Machine-learning estimates, not calculations

[surrogate HSE06] monoclinic HfO2, K on Hf's site next to Y on Hf's site: energy lowering upon pairing, K_Hf(-3) + Y_Hf(-1) → K_Hf–Y_Hf(-4) = -0.53 eV